Estimates, from a fitted model

# ML-estimated polycrystalline bulk modulus [gigapascals]; ML-estimated thermal conductivity [W/m·K]
Tm2Ni12As7 = 155 4.11
RuO3 = 87 10.4
Ca3B6H2O13 = 75 3.16
CaGd2O4 = 112 1.95
ZrSb = 95 10.4
AuSBr = 18.0 1.06
NiBi2.5As0.5 = 60 9.4
K0.9Ni0.1MnP = 34.7 4.61